formula	space group	case	theory	remark	result
CuMg5	No. 65	-	ML-DFT-r2SCAN	-	ω_p 7.20 eV
K2SnH2Se3	No. 156	vacant K site (Va_K), at the allowed chemical potentials that minimize its formation energy	ML-r2SCAN+rVV10 with HSE06 band edges	further charges may be stable	formation energy (E_F = E_g/2) 0.53 eV